- MgSe0.0625S0.9375/Al0.25In0.75P heterojunction, coherently strained to (001)-oriented GaAs: ML-HSE06 + SOC (remark: this method failed a lab check) hole barrier from the first layer into the second -1.9 eV
- CdTe0.125Se0.875/In0.3125Al0.1875Ga0.5As0.4375Sb0.5625 heterojunction, coherently strained to (110)-oriented GaSb: ML-HSE06 + SOC (remark: this method failed a lab check) hole barrier from the first layer into the second -1.0 eV
- Ga0.6875In0.3125P/CdTe0.375Se0.625 heterojunction, coherently strained to (110)-oriented InP: ML-HSE06 + SOC (remark: this method failed a lab check) hole barrier from the first layer into the second -0.1 eV
- Ga0.5In0.5As/AlP0.375As0.625 heterojunction, coherently strained to (001)-oriented Ga0.82Al0.18As: ML-HSE06 + SOC (remark: this method failed a lab check) hole barrier from the first layer into the second 0.9 eV